Learned estimates of DFT results for real and hypothetical materials (not first-principles results)

## Pt3 S6 Sn1 (space group P6<sub>3</sub>/mcm)
ML-r²SCAN results
ħω_p: 1.86 eV

## La1 Sn1 Sr1 (space group P6<sub>3</sub>/mmc)
ML-r²SCAN results
ħω_p: 2.05 eV

## Ca6 Ir1 Sr2 (space group Fm-3m)
ML-r²SCAN results
ħω_p: 2.88 eV

## Ge1 Mn3 (space group P4mm)
ML-r²SCAN results
ħω_p: 2.61 eV

## P1 Sb3 Sr1 (space group P4/nmm)
ML-r²SCAN results
ħω_p: 5.44 eV

## Ca1 Nb1 Rh12 Sr1 Zr1 (space group P4/m)
ML-r²SCAN results
ħω_p: 4.24 eV

## Au1 Hf3 N1 P1 (space group P6<sub>3</sub>/mmc)
ML-r²SCAN results
ħω_p: 3.15 eV

## Bi3 La1 Ru1 (space group I4mm)
ML-r²SCAN results
ħω_p: 3.08 eV

## Y6SiSn2Se3 (space group C2/m)
ML-r²SCAN results
ħω_p: 2.29 eV

## Ca3 Pt2 (space group R-3)
ML-r²SCAN results
ħω_p: 2.47 eV

## Mg1 Sc1 Zr1 (space group Cmcm)
ML-r²SCAN results
ħω_p: 2.82 eV

## Ag4 In1 Rh5 (space group P4/mmm)
ML-r²SCAN results
ħω_p: 4.95 eV

## Au1 In1 Pt1 Y2 (space group P4/mbm)
ML-r²SCAN results
ħω_p: 4.39 eV

## BaNi4Rh (space group Cmmm)
ML-r²SCAN results
ħω_p: 3.50 eV

## Al3 Nb16 Pt3 Zr2 (space group Pm)
ML-r²SCAN results
ħω_p: 2.62 eV

## Ni2 P2 Pt1 (space group I4/mmm)
ML-r²SCAN results
ħω_p: 5.50 eV